ML-r2SCAN+rVV10 predicts that R-3m GeSb2Te4(0001) on Pnma YF3(010) has an interface dipole Δ of 0.0 eV.